crystal & theory & remark & ideal work of separation (W$_{sep}$) [J/m2] \\
\hline
film of P-6m2 ZrTe (10-11) on Fm-3m CoSi$_{2}$ (111), lattice match 2 & ML-r2SCAN+rVV10 & this method failed a lab check & 2.60 \\